Learned estimates of DFT results for possibly hypothetical materials (not calculations).

zinc-blende zinc telluride (111)B with a rhombohedral indium monoselenide (0001) overlayer; ML-r²SCAN+rVV10 with HSE06 band edges; valence band step from ZnTe to InSe: -1.12 eV
ZnCdS2 in Cm, S vacancy, in the growth that favours it most; ML-r²SCAN with HSE06 band edges (remark: further charges may be stable); formation energy with the Fermi level at midgap: 1.45 eV
Ca2HgTe2F2 in P-4m2, no. 115; ML-r2SCAN meta-GGA; electron effective mass m*: 0.28 m₀
SnSiS3 in P2_1/c, no. 14, S vacancy hopping, ion charge: -2, path: the easiest; ML-r²SCAN on a learned potential's paths; E_m: 0.78 eV
amorphous Se-Sb-Ge-Te (18 at.% Sb, 14 at.% Ge and 7 at.% Te, balance Se); ML-r²SCAN+D3 (remark: a learned potential made the glass); formation energy per atom: -0.15 eV atom⁻¹
tantalum(110) bonded to nickel germanide (210) (MnP structure); ML-r²SCAN+rVV10 (remark: this method failed a lab check); interfacial cleavage energy: 3.66 J/m²
amorphous B-W-N-O (26 at.% W, 14 at.% N and 7 at.% O, balance B, density 2.638 g/cm³); ML-r²SCAN+rVV10 (remark: a learned potential made the glass); Young's modulus of elasticity: 338 GPa
Mg6AlAgPb3F23 in P212121; ML-r²SCAN and HSE06; static dielectric constant: 11.8
(1 2 1) TiGeO4 surface in P4/m, no. 83; ML-r2SCAN meta-GGA; ionization potential (IP): 7.85 eV
Hf2TiTaAl3 in P6mm; ML-r²SCAN, quasi-harmonic to first order; r2SCAN-calculated average linear thermal expansivity at T = 300 K: 7.4 ×10⁻⁶ K⁻¹
Te2BeSi2O7 in C2/c, no. 15; ML-r2SCAN meta-GGA; ε_∞ (r2SCAN): 3.73
Ac3InO6 in Cmc2_1, no. 36; ML-r2SCAN meta-GGA; average lattice thermal conductivity κ_L at 300 K without isotope scattering (Boltzmann transport equation, r2SCAN): 3.3 W m⁻¹ K⁻¹